Rough figures, taken from calculations and perturbed at random.

According to approximate HSE06 hybrid DFT, the binding energy (positive if they attract) (Fermi level at the conduction band's bottom) for the lithium-gallium pair (Li<sub>i</sub>–Ga<sub>As</sub>) in GaAs equals 0.93 eV.
In the approximate r2SCAN (VASP, relaxed) description of P_Si at the a-Ti<sub>0.50</sub>(Si,Ge)0.50/Si<sub>0.5</sub>Ge<sub>0.5</sub> interface (wide sample 3, layer 5, site 3, nearest neighbors: 1 Ge, 3 Si), the segregation energy from the bulk is -0.7 eV.
Question: For 1L-MoSi<sub>2</sub>N<sub>4</sub>/1L-PtSe<sub>2</sub>, what is the electron barrier from the lower sheet into the upper in approximate r2SCAN+rVV10 with HSE06 band edges? Answer: about 0.53 eV.
The approximate r2SCAN meta-GGA result for the upper bound on the migration barrier (in all three dimensions) of hafnium interstitial migration in GaN (q=+4) (remark: In r2SCAN a form with the displaced host atom further from the guest, or the host further rearranged, lies up to 0.2 eV below the lowest compact form) is about 2.0 eV.
Within approximate r2SCAN+rVV10 with HSE06 band edges, the valence offset (film less substrate) for tetragonal Zr<sub>3</sub>GeO<sub>8</sub>(001) grown on HfO<sub>2</sub>(001) (Pbca) comes to 0.60 eV.
The approximate r2SCAN+rVV10 with HSE06 band edges valence offset (film less substrate) for chalcopyrite MgGeAs<sub>2</sub>(001) grown on orthorhombic MoO<sub>3</sub>(100) is 2.40 eV.
Within approximate HSE06 hybrid DFT, the metastable transition level below conduction band (+2/+1) for the oxygen-oxygen pair (O<sub>i</sub>–O<sub>C</sub>) in 4H-SiC (P6<sub>3</sub>mc, No. 186) comes to about 1.11 eV.
The approximate HSE06 hybrid DFT metastable transition level above valence band (-3/-4) for Si on Y's site next to a vacancy of Y in cubic Y2O3 (Ia-3) (remark: the host may rearrange around Si_Y–v_Y(-4); Si_Y–v_Y(-4) may not be converged) is about 5.06 eV.
Next is the selenium-fluorine pair (Se<sub>S</sub>–F<sub>S</sub>) in 2H-MoS<sub>2</sub> (remark: F_S–Se_S(0) has its parts in two layers), where approximate HSE06 hybrid DFT puts the binding energy (positive if they attract) (between neutral defects) at 0.02 eV.
Within approximate r2SCAN+rVV10 with HSE06 band edges, the conduction offset (film less substrate) for orthorhombic NdGaO<sub>3</sub>(100) grown on cubic AlP(110) (remark: 4f levels left out) comes to about 0.0 eV.
Going by approximate r2SCAN meta-GGA, the metastable transition level above valence band (+3/+2) for the hydrogen-vacancy pair (H<sub>i</sub>–V<sub>O</sub>) in bixbyite In<sub>2</sub>O<sub>3</sub> should be 1.15 eV.
The hole barrier from the lower sheet into the upper for 1L-LaOBr/1L-BiClTe (remark: this method failed a lab check: barrier for holes), according to approximate r2SCAN+rVV10 with HSE06 band edges, is about 2.22 eV.
Our approximate r2SCAN meta-GGA estimate of the segregation energy (from the interior of GaN) for Mg substituting for Al or Ga at the Al<sub>0.25</sub>Ga<sub>0.75</sub>N/GaN(0001) interface (sheet concentration of 2.85×10¹⁴ atoms/cm²) is about -0.05 eV.
The approximate HSE06 hybrid DFT value of the binding energy (positive if they attract) (between neutral defects) for the hydrogen-fluorine pair (H<sub>i</sub>–F<sub>O</sub>) in baddeleyite-type HfO<sub>2</sub> is 3.1 eV.
For the free energy of segregation to grain boundaries for Mg in Pd at 650 K, the approximate r2SCAN meta-GGA value is about -0.17 eV.
[approximate r2SCAN+rVV10 with HSE06 band edges] The valence offset (film less substrate) for cubic TiCoSb(100) grown on orthorhombic Sr<sub>2</sub>In<sub>2</sub>O<sub>5</sub>(100) is 0.4 eV.
System: B substituting for Ga or In at the In<sub>0.25</sub>Ga<sub>0.75</sub>N/GaN(0001) interface (sheet concentration of 2.85×10¹⁴ atoms/cm²); functional: approximate r2SCAN meta-GGA; segregation energy (from the interior of In0.25Ga0.75N): -0.05 eV.
Going by approximate r2SCAN+rVV10, the work of separation for bilayer Li<sub>3</sub>TeO<sub>3</sub>(OH) should be 0.1 J/m².
